compound  symmetry  theory  remark  result
TiPSbO6  Cc, monoclinic  ML-DD-r2SCANH with spin-orbit coupling  -  estimated bandgap energy 4.7 eV
In–As–Te–S glass (36 at.% In, 4 at.% As, 18 at.% Te and 42 at.% S)  -  ML-r2SCAN with HSE06's shift  a learned potential made the glass; this method failed a lab check  estimated Tauc-plot optical bandgap 1.1 eV
Rb3ScV2O8  P-3m1, trigonal  ML-DFT (r2SCAN)  -  effective mass of electrons 1.6 m_e
solid solution of lead in gold at a temperature of 400 K  -  ML-DFT (r2SCAN)  -  grain boundary segregation free energy -0.5 eV